Within ML-r2SCAN+rVV10, Li$_{2}$AgBiBr$_{6}$ in R$\bar{3}$, No. 148 is found to have a hole effective mass m$_{h}$* in the (001) plane of 1.38 m0. K$_{6}$MgO$_{4}$ in P6$_{3}$mc, No. 186 was studied in ML-r2SCAN, where its hole effective mass m$_{h}$* in the (001) plane equals 10.7 m0. Cs$_{4}$Sr$_{3}$CaSb$_{4}$ in P4/nmm, No. 129 was studied in ML-r2SCAN+rVV10, where its hole effective mass m$_{h}$* in the (001) plane equals 2.26 m0. CaNiO$_{2}$ in R$\bar{3}$m, No. 166 was studied in ML-r2SCAN+U, where its hole effective mass m$_{h}$* in the (001) plane equals 2.44 m0. AuGaS$_{2}$ in P3m1, No. 156 was studied in ML-r2SCAN, where its hole effective mass m$_{h}$* in the (001) plane equals 0.70 m0. Fe$_{6}$TeO$_{12}$ in R$\bar{3}$, No. 148 was studied in ML-r2SCAN, where its hole effective mass m$_{h}$* in the (001) plane equals 5.1 m0. Within ML-r2SCAN+rVV10, CuCl$_{2}$ in P4$_{2}$/mnm, No. 136 is found to have a hole effective mass m$_{h}$* in the (001) plane of 2.63 m0. Cs$_{2}$KAl$_{3}$F$_{12}$ in R$\bar{3}$m, No. 166 was studied in ML-r2SCAN, where its hole effective mass m$_{h}$* in the (001) plane equals 18.8 m0. Within ML-r2SCAN, SrAgSeF in P4/nmm is found to have a hole effective mass m$_{h}$* in the (001) plane of 0.67 m0. Within ML-r2SCAN+rVV10, NpOCl in R$\bar{3}$m, No. 166 is found to have a hole effective mass m$_{h}$* in the (001) plane of 7.7 m0. Within ML-r2SCAN+rVV10, NaLaMgCl6 in P-31c is found to have a hole effective mass m$_{h}$* in the (001) plane of 10.4 m0. Within ML-r2SCAN, YGaF$_{6}$ in R$\bar{3}$m, No. 166 is found to have a hole effective mass m$_{h}$* in the (001) plane of 2.83 m0. K$_{2}$ZrF$_{6}$ in P$\bar{6}$2m, No. 189 was studied in ML-r2SCAN, where its hole effective mass m$_{h}$* in the (001) plane equals 25.8 m0. Ra$_{3}$SO$_{6}$ in R$\bar{3}$, No. 148 was studied in ML-r2SCAN, where its hole effective mass m$_{h}$* in the (001) plane equals 4.8 m0. CsNaAsCl in P3m1, No. 156 was studied in ML-r2SCAN+rVV10, where its hole effective mass m$_{h}$* in the (001) plane equals 1.59 m0. CsKMg$_{2}$P$_{2}$ in P4mm, No. 99 was studied in ML-r2SCAN+rVV10, where its hole effective mass m$_{h}$* in the (001) plane equals 0.60 m0. Within ML-r2SCAN, Rb$_{3}$ScU$_{2}$O$_{9}$ in P$\bar{3}$, No. 147 is found to have a hole effective mass m$_{h}$* in the (001) plane of 2.93 m0. Nb$_{3}$SICl$_{6}$ in R3, No. 146 was studied in ML-r2SCAN+rVV10, where its hole effective mass m$_{h}$* in the (001) plane equals 9.5 m0. Within ML-r2SCAN, TlBiPa2O8 in I-4 is found to have a hole effective mass m$_{h}$* in the (001) plane of 1.44 m0. HfMnF$_{6}$ in R$\bar{3}$m, No. 166 was studied in ML-r2SCAN+U+rVV10, where its hole effective mass m$_{h}$* in the (001) plane equals 11.1 m0. Within ML-r2SCAN, NaInHgF$_{6}$ in P4$_{2}$nm, No. 102 is found to have a hole effective mass m$_{h}$* in the (001) plane of 3.4 m0. Within ML-r2SCAN, NbAcOsO$_{6}$ in P312, No. 149 is found to have a hole effective mass m$_{h}$* in the (001) plane of 3.6 m0. CdInBS4 in I-4 was studied in ML-r2SCAN, where its hole effective mass m$_{h}$* in the (001) plane equals 1.42 m0. Fr2Sr6Po3Cl14 in P-3m1 was studied in ML-r2SCAN+rVV10, where its hole effective mass m$_{h}$* in the (001) plane equals 2.20 m0.